Rough figures, taken from calculations and perturbed at random.

The approximate r2SCAN+rVV10 data give the unrelaxed work of separation for monolayer MoSe2 on Pd(100) as about 1.7 J/m².
Here the unrelaxed work of separation for monolayer Sb2Te3 on Tl(0001) is given by approximate r2SCAN+rVV10 as about 0.65 J/m².
Q: What is the approximate r2SCAN unrelaxed work of separation for AlW on amorphous SiO2 (remark: a learned potential made the glass)? A: 1.19 J/m².
If you need the unrelaxed work of separation for 1L GeSe in contact with Cr(110) (remark: the sheet didn't stay whole), approximate r2SCAN+rVV10 gives 4.79 J/m².
With approximate r2SCAN, the unrelaxed work of separation for the crystalline AlNi/Al$_2$O$_3$ interface (remark: a learned potential made the glass) is about 2.18 J/m².
When crystalline TiWN2 on amorphous HfSiO4 with 2 O/nm² between them (remark: a learned potential made the glass) is treated with approximate r2SCAN, the unrelaxed work of separation is 1.8 J/m².
The approximate r2SCAN+rVV10 value of the unrelaxed work of separation for monolayer WSe2 on Ag(100) is 0.5 J/m².
